According to an ML model of a dielectric-dependent hybrid with spin–orbit coupling, SrHfO3/KTaO3 on Ba0.5Ca0.5Zr0.5Hf0.5O3(001) (remark: this method failed a lab check) has an electron barrier from the first layer into the second of -2.34 eV.
According to an ML model of a dielectric-dependent hybrid with spin–orbit coupling, the La₀.₅Y₀.₅Al₀.₇₅Sc₀.₂₅O₃/Sr₀.₅Pb₀.₅TiO₃ heterojunction on NdGaO₃(001) (remark: this method failed a lab check) has an electron barrier from the first layer into the second of -3.11 eV.